Formula; Symmetry; Theory; low-frequency dielectric constant
tetragonal Ga₂ZrO₄Cl₂; I4/mmm, #139; ML-r2SCAN; 13.8
monoclinic Mg₆SeTe₅; C2/m, #12; ML-r2SCAN; 22.3
tetragonal Ba₃Ge₄Se; I4/mcm, #140; ML-r2SCAN and r2SCAN+rVV10; 19.3
tetragonal CuBe₂AlS₄; I4̄2m, #121; ML-r2SCAN; 7.6
orthorhombic GdAlO₃ (gadolinium orthoaluminate); Pnma, #62; ML-r2SCAN+U, with HSE06's ε∞; 18.3
orthorhombic SrNb₆O₁₆; Amm2, #38; ML-r2SCAN; 93
monoclinic Mg₃Sc₃Ti₃Al₅IrO₂₄; Cm, #8; ML-r2SCAN; 21.3
orthorhombic AgGaSeS; I2₁2₁2₁, #24; ML-r2SCAN; 9.9
C3(BO3)(PO4); Cm; ML-r2SCAN; 3.84
orthorhombic V₄P₆O₂₅; Pna2₁, #33; ML-r2SCAN+U; 10.8
orthorhombic MgSi₂O₅; Ccc2, #37; ML-r2SCAN; 4.50
orthorhombic Ca₉NbV₆NiO₁₈; Imma, #74; ML-r2SCAN+U and HSE06; 13.2
orthorhombic BaMoO₄ (barium molybdate(VI)); Cmcm, #63; ML-r2SCAN; 8.8
Os8C4N7OF24; P-1; ML-r2SCANh; 5.33
monoclinic Sc₃InS₆; C2, #5; ML-r2SCAN; 21.9
triclinic ZrGe₄O₁₀; P1̄, #2; ML-r2SCANh; 16.1